Within ML-r2SCAN meta-GGA, Cu2ZnGeS4 in I-42m is found to have a r2SCAN-BTE orientationally averaged lattice thermal conductivity at room temperature in the isotopically pure limit of 9.3 W/(m K). Within ML-r²SCAN+rVV10, trigonal AlAsBe3Te3 in #156 (at 300 K) is found to have a κL (isotopically pure) of 59 W/(m K). tetragonal Cd4O5Ra in #82 (at 300 K) was studied in ML-r2SCAN meta-GGA, where its κL (isotopically pure) equals 2.22 W/(m K). monoclinic B3Ni4O9Rb in #13 (at 300 K) was studied in ML-r2SCAN meta-GGA, where its κL (isotopically pure) equals 4.6 W/(m K). Within ML-r²SCAN+U, orthorhombic Ba3Fe2O18Sb4Sr3 in #38 (at 300 K) is found to have a κL (isotopically pure) of 3.07 W/(m K). Within ML-r2SCAN meta-GGA, rhombohedral Ca2O6PbZr in #166 (at 300 K) is found to have a κL (isotopically pure) of 4.1 W/(m K). Within ML-r²SCAN+rVV10, BaCaZnTe3 in Pnma is found to have a r2SCAN-BTE orientationally averaged lattice thermal conductivity at room temperature in the isotopically pure limit of 1.16 W/(m K). Within ML-r2SCAN meta-GGA, monoclinic AlIn2P3 in #9 is found to have a r2SCAN-BTE orientationally averaged lattice thermal conductivity at room temperature in the isotopically pure limit of 26.9 W/(m K). orthorhombic PSmTe in #62 (at 300 K) was studied in ML-r2SCAN meta-GGA, where its κL (isotopically pure) equals 4.9 W/(m K). Within ML-r²SCAN+U, HoCuW2O8 in P2/c (at 300 K) is found to have a κL (isotopically pure) of 1.54 W/(m K). Within ML-r²SCAN+rVV10, orthorhombic Mg4O3S in #25 is found to have a r2SCAN-BTE orientationally averaged lattice thermal conductivity at room temperature in the isotopically pure limit of 19.5 W/(m K). Within ML-r²SCAN+U, tetragonal CaInMo2O8 in #82 (at 300 K) is found to have a κL (isotopically pure) of 2.25 W/(m K). Within ML-r2SCAN meta-GGA, trigonal AgAlCaF6 in #163 (at 300 K) is found to have a κL (isotopically pure) of 1.50 W/(m K). monoclinic LaO4W in #14 (temperature: 300) was studied in ML-r2SCAN meta-GGA, where its r2SCAN-BTE orientationally averaged lattice thermal conductivity at room temperature in the isotopically pure limit equals 3.08 W/(m K). Within ML-r²SCAN+U, trigonal NiO6V2 in #162 (at 300 K) is found to have a κL (isotopically pure) of 5.7 W/(m K). Within ML-r²SCAN+rVV10, tetragonal ordered Sr0.5Ba0.5I2 in #88 is found to have a r2SCAN-BTE orientationally averaged lattice thermal conductivity at room temperature in the isotopically pure limit of 0.46 W/(m K). monoclinic Ag2In2S6Si in #9 (at 300 K) was studied in ML-r2SCAN meta-GGA, where its κL (isotopically pure) equals 0.63 W/(m K). Within ML-r2SCAN meta-GGA, monoclinic Al2InMo3O14Tl in #4 (at 300 K) is found to have a κL (isotopically pure) of 0.91 W/(m K). Within ML-r2SCAN meta-GGA, K4TlY3O8 in R-3m is found to have a r2SCAN-BTE orientationally averaged lattice thermal conductivity at room temperature in the isotopically pure limit of 4.4 W/(m K). Within ML-r²SCAN+rVV10, triclinic Ba2SrTe6Tl6 in #2 (temperature: 300) is found to have a r2SCAN-BTE orientationally averaged lattice thermal conductivity at room temperature in the isotopically pure limit of 0.42 W/(m K). Within ML-r²SCAN+rVV10, Ba2GeP4S10 in P42/m (at 300 K) is found to have a κL (isotopically pure) of 1.06 W/(m K). Within ML-r2SCAN meta-GGA, SrMg(PoO3)2 in P21/c is found to have a r2SCAN-BTE orientationally averaged lattice thermal conductivity at room temperature in the isotopically pure limit of 1.84 W/(m K). Within ML-r2SCAN meta-GGA, trigonal BaO9Si4 in #150 is found to have a r2SCAN-BTE orientationally averaged lattice thermal conductivity at room temperature in the isotopically pure limit of 6.6 W/(m K). Within ML-r²SCAN+rVV10, rhombohedral NaScSe2 in #166 (at 300 K) is found to have a κL (isotopically pure) of 4.9 W/(m K). tetragonal BeSb2Si in #122 (at 300 K) was studied in ML-r²SCAN+rVV10, where its κL (isotopically pure) equals 88 W/(m K). rhombohedral Cu9Mn3O16Tc4 in #146 (temperature: 300) was studied in ML-r2SCAN meta-GGA, where its r2SCAN-BTE orientationally averaged lattice thermal conductivity at room temperature in the isotopically pure limit equals 2.49 W/(m K). rhombohedral AsCdGaS in #160 (at 300 K) was studied in ML-r2SCAN meta-GGA, where its κL (isotopically pure) equals 15.1 W/(m K). Within ML-r2SCAN meta-GGA, trigonal As2CuGdMg in #156 (temperature: 300) is found to have a r2SCAN-BTE orientationally averaged lattice thermal conductivity at room temperature in the isotopically pure limit of 2.50 W/(m K). Within ML-r²SCAN+rVV10, triclinic BiLi6NbS3Te3 in #2 (at 300 K) is found to have a κL (isotopically pure) of 1.32 W/(m K). triclinic CoIrLi2Si2V2 in #1 (temperature: 300) was studied in ML-r2SCAN meta-GGA, where its r2SCAN-BTE orientationally averaged lattice thermal conductivity at room temperature in the isotopically pure limit equals 15.2 W/(m K). Within ML-r²SCAN+rVV10, triclinic Ca3HgSc4Te10 in #2 (at 300 K) is found to have a κL (isotopically pure) of 0.94 W/(m K). monoclinic Mg3PbSe4 in #11 was studied in ML-r²SCAN+rVV10, where its r2SCAN-BTE orientationally averaged lattice thermal conductivity at room temperature in the isotopically pure limit equals 1.42 W/(m K).